Surrogate-model predictions:

ML-r²SCAN predicts that Al and Zr on each other's sites in ZrAl (Cmcm, orthorhombic) (charge: 0) has an energy to exchange two nearby atoms of 2.44 eV.
ML-r²SCAN predicts that Cr and Si on each other's sites in Cr3Si2 (P4/mbm, tetragonal) (charge: 0) has an energy to exchange two nearby atoms of 2.18 eV.
ML-r²SCAN predicts that Zr and Pd on each other's sites in CaPd5Zr2 (Immm, orthorhombic) (charge: 0) has an energy to exchange two nearby atoms of 1.56 eV.
ML-r²SCAN gives Co and Mn on each other's sites in Mn2Co (I4/mmm) (charge: 0) an energy to exchange two nearby atoms of 0.22 eV.
ML-r2SCAN+U predicts that Mg and V on each other's sites in MgVF6 (C2/m) (charge: 0) has an energy to exchange two nearby atoms of 1.81 eV.
ML-r²SCAN gives Ir and Te on each other's sites in Mn2IrTe6 (P-31m, trigonal) (charge: 0) an energy to exchange two nearby atoms of 2.71 eV.
ML-r²SCAN predicts that Y and Co on each other's sites in Y4CoIn (C2/c, monoclinic) (charge: 0) has an energy to exchange two nearby atoms of 2.30 eV.
ML-r²SCAN predicts that W and Zn on each other's sites in Mg2ZnWN4 (Pmn21) (charge: 0) has an energy to exchange two nearby atoms of 5.32 eV.